Estimates, from a fitted model

ML-estimated band gap [electron-volts]
MoCu₂O₅: 2.36
La2GeTe5: 0.39
BaCdSiSe₄: 3.03
AgIn₀.₉₄Al₀.₀₆Se₂: 1.37
Sr0.9432Zn0.0568Te: 3.35
Pt(SO₃)₂: 2.74
RbMgAsSe3: 1.91
Ba₃In₂P₄ (Pnnm): 1.29
K(VSe2)2 (P-1): 0.28
Ce(CuS)3: 1.27
Sr0.8Ca0.2AgSb: 0.63
Hf2.99Zr0.01N4 (P63/m): 1.93
CaBiO(PO₄) (C2/m): 3.94
LiZnPSe₄: 2.42
Cu₂CdGeS₂.₈Se₁.₂: 1.82
K3Li4B7O14: 6.66
Ti₂SBr₂ (Cmcm): 0.94
CdBr₂O₆: 5.01
Bi₂O₂(CK₂): 1.43
V₂AgAsS₁₀: 1.33
GdBiW₂O₉: 3.49
Cs₂NaPdN₆: 2.17
Cs₂MgF₄: 9.49
MgNb₀.₀₅Ta₁.₉₅O₆ (P4₂/mnm): 4.22